Ni4Au4Si7 [I4/mmm]; ML-r²SCAN; shear modulus of elasticity: 45.8 GPa
tetragonal Sr<sub>2</sub>ScPt<sub>7</sub>P<sub>3</sub> [#119]; ML-r²SCAN (remark: without LO-TO splitting); highest optical phonon frequency at Γ: 388 cm-1
tetragonal CuMnPtS<sub>4</sub> [#140]; ML-r2SCAN+rVV10; plasma energy: 1.79 eV
orthorhombic SiSbSe [#52], absolute temperature 300 K; ML-r2SCAN+rVV10; isotopically pure lattice thermal conductivity: 3.3 W/m·K